Compound & Functional & Remark & Schottky barrier to the conduction band [eV] \\
\hline
cubic Au(100) on top of monoclinic BiVO4(11-1) & ML-r²SCAN+rVV10 with HSE06 band edges & this method failed a lab check & 1.16 \\